ML-r2SCAN+rVV10 predicts that W(110) on Ta2C(01−12) (anti-CdI2 structure) (remark: this method failed a lab check) has an interface separation energy of 4.4 J m⁻².

ML-r2SCAN+rVV10 with HSE06 band edges predicts that a Co2Si(101) [Pnma]/La2Pd2O5(100) [P42/m] Schottky contact (remark: this method failed a lab check) has a Φ_Bn of 0.8 eV.

an ML model of a learned potential predicts that amorphous Si61Y34Ta5 oxide has a mass per unit volume of 3.6 g/cm³.

ML-r2SCAN+rVV10 gives amorphous Y47Hf30Sn23 oxide (remark: a learned potential made the glass) a density (d) of 6.8 g/cm³.

ML-DFT (r2SCAN) gives cubic Sc3ZrSe4 (Pm-3m) a Drude plasma frequency of 6.3 eV.

ML-r2SCAN+rVV10 predicts that amorphous Al oxynitride with 90% N (remark: a learned potential made the glass) has a Young modulus of 234 GPa.

ML-DFT (r2SCAN) gives GdGe26Si26P (R3m) (at 300 K) a phonon thermal conductivity of the isotopically pure crystal of 27 W m⁻¹ K⁻¹.

ML-rev-vdW-DF2 predicts that monoclinic LiPaN2 (P2/m) has a predicted band gap of 1.7 eV.

ML-r2SCAN+rVV10 gives amorphous Hf-Ti-Al-Zr-O (cation ratio Hf:Ti:Al:Zr = 69:16:8:7) (remark: a learned potential made the glass) a formation energy per atom (E_form) of -3.6 eV/atom.

ML-DFT (r2SCAN) gives Ni3Cu/a-Al2O3 (remark: a learned potential made the glass) a rigid work of separation of 1.4 J m⁻².

ML-r2SCAN+rVV10 with HSE06 band edges gives Ibam Ba2ZnSb2(110) on Fm-3m GeTe(100), fit 3 a valence band offset (Ba2ZnSb2 relative to GeTe) of 0.2 eV.

an ML model of the study of adsorption in HSE06+D4 (starting from r2SCAN's structures) predicts that the (10-2) surface of monoclinic ZrMnCd (Pm) has a hydrogen adsorption energy E_ads at the HSE06-D4 level of -1.0 eV.

ML-r2SCAN with HSE06 band edges predicts that the C_O defect in trigonal ZnAlON (P31) (remark: further charges may be stable) has a (0/−) CTL above the VBM of 1.9 eV.

ML-r2SCAN+rVV10 gives the (20-21) surface of hexagonal Mg3Rh9W (P63/mmc) a work function Φ of 4.5 eV.

ML-r2SCAN+rVV10 gives amorphous Sb20Si48Pb27S5 (remark: a learned potential made the glass) a density (d) of 5.6 g/cm³.

ML-DFT (r2SCAN) gives the (10-1) surface of TaRh2P12 (C2/c) an adsorption energy E_ads of H at the r2SCAN level of -0.5 eV.